{"compound": "Li2Ni3FeSc2O8", "space_group": "C2", "system": "pair of Fe_Li and Li_Fe antisite defects, charge: 0", "method": "ML-r2SCAN+U", "energy to exchange two nearby atoms [eV]": 0.29}
{"compound": "Si14H20N2KO2P", "space_group": "Cc", "system": "pair of N_O and O_N antisite defects, charge: 0", "method": "ML-r2SCAN+rVV10", "energy to exchange two nearby atoms [eV]": 0.32}
{"compound": "Hf6Zn11Ir4", "space_group": "P21/c", "system": "pair of Zn_Hf and Hf_Zn antisite defects, charge: 0", "method": "ML-r²SCAN", "energy to exchange two nearby atoms [eV]": 1.40}
{"compound": "Sr2NiIrO6", "space_group": "P21/c", "system": "Ir and Ni on each other's sites, charge: 0", "method": "ML-r2SCAN+U", "energy to exchange two nearby atoms [eV]": 2.76}
{"compound": "Mg2PdSi3", "space_group": "P-62m", "system": "pair of Pd_Si and Si_Pd antisite defects, charge: 0", "method": "ML-r²SCAN", "energy to exchange two nearby atoms [eV]": 0.65}
{"compound": "Sr2Ag", "space_group": "I4/mcm", "system": "pair of Ag_Sr and Sr_Ag antisite defects, charge: 0", "method": "ML-r²SCAN", "energy to exchange two nearby atoms [eV]": 1.75}
{"compound": "Y3GaO6", "space_group": "Cmc21", "system": "pair of Ga_Y and Y_Ga antisite defects, charge: 0", "method": "ML-r²SCAN", "energy to exchange two nearby atoms [eV]": 2.43}
{"compound": "Mn3Al4Sb4Pt3", "space_group": "Cmmm", "system": "pair of Al_Mn and Mn_Al antisite defects, charge: 0", "method": "ML-r²SCAN", "energy to exchange two nearby atoms [eV]": 0.73}
{"compound": "ordered Mg0.5Hg0.5Se", "space_group": "P3m1", "system": "pair of Hg_Mg and Mg_Hg antisite defects, charge: 0", "method": "ML-r²SCAN", "energy to exchange two nearby atoms [eV]": -0.07}
{"compound": "Ni3PtP4", "space_group": "P21/m", "system": "pair of Ni_Pt and Pt_Ni antisite defects, charge: 0", "method": "ML-r²SCAN", "energy to exchange two nearby atoms [eV]": 0.21}
{"compound": "Y5Cu2Te", "space_group": "I4/mcm", "system": "pair of Y_Te and Te_Y antisite defects, charge: 0", "method": "ML-r2SCAN+rVV10", "energy to exchange two nearby atoms [eV]": 2.38}
{"compound": "Hf3SiN4O2", "space_group": "P21", "system": "N and O on each other's sites, charge: 0", "method": "ML-r²SCAN", "energy to exchange two nearby atoms [eV]": 0.25}
{"compound": "MnSnO3", "space_group": "R-3", "system": "pair of Sn_Mn and Mn_Sn antisite defects, charge: 0", "method": "ML-r²SCAN", "energy to exchange two nearby atoms [eV]": 1.00}
{"compound": "TiCo7Ga16", "space_group": "I4/mmm", "system": "pair of Co_Ga and Ga_Co antisite defects, charge: 0", "method": "ML-r²SCAN", "energy to exchange two nearby atoms [eV]": 1.00}
{"compound": "ScZn3", "space_group": "I4/mmm", "system": "pair of Zn_Sc and Sc_Zn antisite defects, charge: 0", "method": "ML-r²SCAN", "energy to exchange two nearby atoms [eV]": 1.69}
{"compound": "La6BiO12", "space_group": "R-3", "system": "pair of Bi_La and La_Bi antisite defects, charge: 0", "method": "ML-r²SCAN", "energy to exchange two nearby atoms [eV]": 1.18}
{"compound": "Y2Ni3Ge5", "space_group": "Ibam", "system": "pair of Ni_Ge and Ge_Ni antisite defects, charge: 0", "method": "ML-r²SCAN", "energy to exchange two nearby atoms [eV]": 1.22}
{"compound": "Fe8Li2Sn", "space_group": "C2/m", "system": "Li and Fe on each other's sites, charge: 0", "method": "ML-r²SCAN", "energy to exchange two nearby atoms [eV]": 0.04}
{"compound": "Ba2Bi2O2Se3", "space_group": "C2/m", "system": "pair of Bi_Ba and Ba_Bi antisite defects, charge: 0", "method": "ML-r²SCAN", "energy to exchange two nearby atoms [eV]": 0.86}
{"compound": "Ra2VO4", "space_group": "I4/mmm", "system": "V–O exchange defect, charge: 0", "method": "ML-r2SCAN+U", "energy to exchange two nearby atoms [eV]": 8.57}
{"compound": "K2Sr3V3W2O18", "space_group": "Pna21", "system": "V and O on each other's sites, charge: 0", "method": "ML-r²SCAN", "energy to exchange two nearby atoms [eV]": 6.58}
{"compound": "WCo2", "space_group": "Fd-3m", "system": "Co and W on each other's sites, charge: 0", "method": "ML-r²SCAN", "energy to exchange two nearby atoms [eV]": 0.83}
{"compound": "Y6ScIn5", "space_group": "Immm", "system": "Sc and Y on each other's sites, charge: 0", "method": "ML-r²SCAN", "energy to exchange two nearby atoms [eV]": -0.03}
{"compound": "Ge4Se3Te", "space_group": "P-1", "system": "Te and Se on each other's sites, charge: 0", "method": "ML-r2SCAN+rVV10", "energy to exchange two nearby atoms [eV]": 0.04}